Neural-network predictions for possibly hypothetical materials.

Task: estimate the ML-DD-RSH-CAM with spin-orbit coupling result for monoclinic Ca3 N2 [C2/m].
Answer: predicted E$_{g}$ 2.56 eV

Q: What does ML-DFT (r2SCAN) give for orthorhombic Au3 Si2 Th3 Y3 Zn3 [Imm2]?
A: The plasma energy is 2.54 eV.

Q: What does ML-DFT (r2SCAN) give for a neutral Pd vacancy in tetragonal F4 Pd1 Sr1 [I4/mcm] (in the palladium-rich limit)?
A: The E$_{form}$ is 2.65 eV.

Q: What does ML-r2SCAN+rVV10 give for orthorhombic Ag2 Cs2 Te4 Ti1 [C222]?
A: The electron band mass is 1.00 mₑ.

Task: estimate the ML-r2SCAN+rVV10 result for a film of Pt(100) [Fm$\bar{3}$m] on SiO$_{2}$(001) [P4$_{3}$2$_{1}$2] (remark: this method failed a lab check).
Answer: work of separation 1.93 J/m2

Q: What does ML-DFT (r2SCAN) give for In$_{2}$O$_{3}$/GeO$_{2}$-doped SnO$_{2}$ glass (14.9 mol% In$_{2}$O$_{3}$ and 6.9 mol% GeO$_{2}$) (remark: a learned potential made the glass)?
A: The static dielectric constant ε$_{0}$ is 14.8.

Q: What does ML-r2SCAN, from the Fermi surface give for tetragonal In1 Pd5 Zn4 [P4/mmm]?
A: The average plasma frequency ω$_{p}$ is 6.81 eV.

Q: What does ML-DFT (r2SCAN) give for Gd3Si2S8I [C2/c]?
A: The formation enthalpy is -1.64 eV atom⁻¹.

Task: estimate the ML-r2SCANh result for Sr12Sc3Cu6N13 [Fm-3m].
Answer: static k value 16.1

Q: What does ML-r2SCANh give for triclinic O40 Pd1 Sn4 Zr15 [P$\bar{1}$]?
A: The predicted E$_{g}$ is 3.05 eV.

Task: estimate the ML-DFT (r2SCAN) result for tetragonal Rh4 Zn5 Zr1 [P4/mmm].
Answer: bulk modulus K 171 GPa

Task: estimate the ML-r2SCAN+U result for monoclinic Cs4 Hf2 Li6 Ni5 O20 Sn3 [P2/m].
Answer: predicted E$_{g}$ 2.78 eV